| Crystal | Method | Unrelaxed work of separation [J/m²] |
|---|---|---|
| 1L-Sb₂Te₃ in contact with Sn (100) | ML-r²SCAN+rVV10 | 0.44 |
| monolayer BiOBr on TiTe2 | ML-r²SCAN+rVV10 | 0.22 |